Estimates, from a fitted model

ML-estimated band gap [electron volts]
BaGdTlS₀.₁₅Se₂.₈₅ 2.1
La2Nd2Zr2Ga2O13 4.7
Na₆Nb₈Sb₅O₃₅ 3.5
Ti0.75Si0.25O2 3.3
KRb2BiBr6 2.7
BiTeBr₀.₉₉Cl₀.₀₁ 0.57
Ag0.65Bi0.4275Nb0.0225I2 1.6
PdV₂O₆ 1.1
Pr₁₃Y₃O₂₄ 4.5
AlRhO₃ 2.4
DyIn₀.₂₅Fe₀.₇₅O₃ 2.1
Mg₂Mn₂Tc₂S₄O₂₃ 2.6
Bi₁.₂La₀.₈O₃ 2.9
W₀.₂Mo₀.₈O₃ 2.7
RbBN₄O₈ 3.5
BaSb4S7 1.7
GeO₄SrZn 4.8
ZnTeS₂ 1.7
Cs₀.₉₂Na₀.₀₈F 9.4
Ba₂Nb₄O₁₁ 3.3
In₂SnS₄ 1.6
Ir₂NiO₄ (Fd3̄m) 1.5
Sr2GaBiS5 2.3
Li₂CaSnSe₄ 2.2
TlYbS1.98O0.02 1.7
K₃Bi₂Cl₉ (Pnma) 3.1
Mg₃Ga₂Ag₂HgS₈ 2.6
MgCuPH₃S₆ 2.7
K₂Cu₂HgGe₄Se₁₁ 1.7
CsNa₅S₀.₀₆Te₂.₉₄ 2.5
Ca₂.₉₅Cu₀.₀₅Si₂O₇ 5.1
NaFe(SeO3)2 2.6